Surrogate-model predictions for real and hypothetical materials (not simulated directly).

Pt6SiP (P4/mmm) by ML-r²SCAN → energy width ΔE of the hyperbolic window 0.000 eV
CaPSe (P4/nmm, No. 129) by ML-r²SCAN → energy width ΔE of the hyperbolic window 1.306 eV